rhombohedral KDyS2(10-14) covered by orthorhombic LaScO3(001) by ML-r2SCAN+rVV10 with HSE06 band edges (remark: 4f levels left out) => ΔE_v (film relative to the substrate) -1.4 eV
Ia-3 In2O3(100) on Pna21 ZnGeN2(010) by ML-r2SCAN+rVV10 with HSE06 band edges => ΔE_v (film relative to the substrate) -1.0 eV
tetragonal Sr2TiO4(001) covered by cubic ZnS(110) by ML-r2SCAN+rVV10 with HSE06 band edges => ΔE_v (film relative to the substrate) 1.0 eV
cubic PbTe(110) covered by rhombohedral GaF3(01-12) by ML-r2SCAN+rVV10 with HSE06 band edges => ΔE_v (film relative to the substrate) -6.5 eV
cubic AlP(110) covered by cubic C(100) by ML-r2SCAN+rVV10 with HSE06 band edges => ΔE_v (film relative to the substrate) 0.7 eV
orthorhombic Ca3VN3(100) covered by cubic CaS(100) by ML-r2SCAN+rVV10 with HSE06 band edges => ΔE_v (film relative to the substrate) -1.6 eV
R-3m NaHF2(01-12) on R-3m RbSmSe2(10-14), fit 4 by ML-r2SCAN+rVV10 with HSE06 band edges (remark: 4f levels left out) => ΔE_v (film relative to the substrate) -5.8 eV
rhombohedral LaCuO2(01-12) covered by orthorhombic PbO(100) by ML-r2SCAN+rVV10 with HSE06 band edges => ΔE_v (film relative to the substrate) -0.2 eV
tetragonal Bi2O2Se(103) covered by hexagonal MoTe2(0001) by ML-r2SCAN+rVV10 with HSE06 band edges => ΔE_v (film relative to the substrate) 0.3 eV
perovskite LaLuO3(001) covered by cubic Sc2O3(110), coincidence cell 2 by ML-r2SCAN+rVV10 with HSE06 band edges => ΔE_v (film relative to the substrate) -0.5 eV
rhombohedral Al2O3(0001) covered by orthorhombic InS(100) by ML-r2SCAN+rVV10 with HSE06 band edges => ΔE_v (film relative to the substrate) 0.1 eV
cubic BaZrO3(100) covered by cubic RbMnF3(100) by ML-r2SCAN+rVV10 with HSE06 band edges => ΔE_v (film relative to the substrate) 0.0 eV
rhombohedral B(01-12) covered by orthorhombic Sc2Se3(001) by ML-r2SCAN+rVV10 with HSE06 band edges => ΔE_v (film relative to the substrate) -0.6 eV
rhombohedral CuInO2(11-20) covered by orthorhombic FeP2(010) by ML-r2SCAN+rVV10 with HSE06 band edges => ΔE_v (film relative to the substrate) 0.0 eV
cubic BeS(110) covered by cubic KZnF3(100) by ML-r2SCAN+rVV10 with HSE06 band edges => ΔE_v (film relative to the substrate) -2.0 eV
rhombohedral NaLuS2(10-14) covered by orthorhombic CaZrO3(010) by ML-r2SCAN+rVV10 with HSE06 band edges => ΔE_v (film relative to the substrate) -2.1 eV
β-NaN3(01-12) covered by tetragonal Ba2ZrO4(001) by ML-r2SCAN+rVV10 with HSE06 band edges => ΔE_v (film relative to the substrate) 0.9 eV
rhombohedral Bi4Te3(10-14) covered by rhombohedral Ge4As2Te7(0001) by ML-r2SCAN+rVV10 with HSE06 band edges => ΔE_v (film relative to the substrate) -0.1 eV
cubic PbTiO3(100) covered by SiC(100) [F-43m] by ML-r2SCAN+rVV10 with HSE06 band edges => ΔE_v (film relative to the substrate) 1.1 eV
tetragonal TmOI(001) covered by tetragonal Rb2HgO2(001), coincidence cell 2 by ML-r2SCAN+rVV10 with HSE06 band edges (remark: 4f levels left out) => ΔE_v (film relative to the substrate) 2.4 eV
monoclinic Zn3Mo2O9(10-2) covered by rhombohedral BiAlO3(11-20) by ML-r2SCAN+rVV10 with HSE06 band edges => ΔE_v (film relative to the substrate) 0.2 eV
orthorhombic Sb2S3(100) covered by SnSe(100) [Pnma] by ML-r2SCAN+rVV10 with HSE06 band edges => ΔE_v (film relative to the substrate) 1.1 eV
cubic GaAs(110) covered by cubic BaF2(111) by ML-r2SCAN+rVV10 with HSE06 band edges => ΔE_v (film relative to the substrate) -5.6 eV
trigonal SrSb2O6(10-12) covered by tetragonal NbO2(100) by ML-r2SCAN+rVV10 with HSE06 band edges => ΔE_v (film relative to the substrate) 3.6 eV